Calculated results with some random noise added

| compound | symmetry | case | functional | remark | result |
|---|---|---|---|---|---|
| o-HfO2 | Pca21 | complex of substitutional Sc on the Hf site and interstitial H at nearest-neighbour separation | approximate HSE06 | - | stabilization energy of the pair in Sc_Hf(0) + H_i(+1) → Sc_Hf–H_i(+1) 0.78 eV |
| 4H-SiC | P63mc | F on C's site next to a vacancy of Si | approximate HSE06 | v_Si can rearrange into a lower defect | binding energy (positive if they attract) (Fermi level at mid-gap) 4.41 eV |
| crystalline InGaZnO4, with Ga and Zn ordered in rows | - | Ga occupying one Zn site next to the In vacancy | approximate HSE06 | Ga_Zn–v_In can rearrange into a lower defect | binding energy (positive if they attract) (Ga_Zn(+1) + v_In(-3) → Ga_Zn–v_In(-2)) 1 eV |
| wurtzite ZnO | P63mc | nearest-neighbour configuration of the In_Zn substitutional defect and a single Mg atom replacing Zn | approximate HSE06 | - | binding energy with pair and constituents neutral 0.16 eV |
| Hf0.5Zr0.5O2 in hafnia's polar orthorhombic form, with Hf and Zr in alternate (001) planes | - | vacant O site beside a vacant Hf site | approximate HSE06 | the host may rearrange around v_Hf–v_O(+1); the host may rearrange around v_Hf(-1); v_Hf can rearrange into a lower defect | binding energy (positive if they attract) (v_Hf(-1) + v_O(+2) → v_Hf–v_O(+1)) 1.58 eV |
| α-Al2O3 | R-3c | one F atom in place of a host O atom adjacent to the Zr_Al substitutional defect | approximate HSE06 | - | pair binding energy at total charge -1 1.91 eV |
| rutile SnO2 | P42/mnm | Al_Sn substitutional defect next to one Sb atom in place of a host Sn atom | approximate HSE06 | - | binding energy for Al_Sn(-1) + Sb_Sn(+1) → Al_Sn–Sb_Sn(0) 0.5 eV |
| monoclinic ZrO2 | - | nearest-neighbour pair of the Cl-on-O substitution and one Hf atom in place of a host Zr atom | approximate HSE06 | - | neutral-state association energy 0.36 eV |
| c-Si | - | P_Si-V_Si pair | approximate HSE06 | - | binding energy of the neutral pair 1.78 eV |
| rutile TiO2 | P42/mnm | O vacancy immediately neighbouring a vacant Ti site | approximate HSE06 | sensitive to the host's soft mode; the host may rearrange around v_O–v_Ti(0); the host may rearrange around v_Ti(0) | E_B (neutral) 4.5 eV |
| bixbyite Y2O3 | - | H_i-O_i pair | approximate HSE06 | - | binding energy (positive if they attract) (between neutral defects) 3.49 eV |
| wurtzite GaN | - | nearest-neighbor pair of a P_N substitution and substitutional In on the Ga sublattice | approximate HSE06 | - | charge-conserving binding energy for In_Ga(0) + P_N(0) → In_Ga–P_N(0) -0.06 eV |
| diamond-cubic Ge | Fd-3m | N_Ge-Sn_Ge complex | approximate HSE06 | - | binding energy of the +1 complex 0.26 eV |
| α-quartz SiO2 | - | O interstitial beside an O atom at an interstitial site | approximate HSE06 | O_i–O_i(-3) is lower with its parts further apart; O_i–O_i(-3) may not be converged | binding energy (positive if they attract) (O_i(-2) + O_i(-1) → O_i–O_i(-3)) -1.99 eV |
| bulk hexagonal BN | - | nearest-neighbour pair of a single N atom replacing B and one Si atom in place of a host B atom | approximate HSE06 | the host may rearrange around N_B–Si_B(0) | charge-conserving binding energy for N_B(0) + Si_B(0) → N_B–Si_B(0) 0.72 eV |
| zinc-blende BAs | - | vacancy of As next to a vacancy of B | approximate HSE06 | v_As–v_B can rearrange into a lower defect; v_As(+1) can rearrange into a lower defect | defect-pair binding energy for v_As(+1) + v_B(-1) → v_As–v_B(0) 2.71 eV |